Estimates for ideal, clean interfaces

formula; functional; work of separation [J/m^2]
LaOS(110) with a Ge(111) overlayer; surrogate r2SCAN+rVV10; 1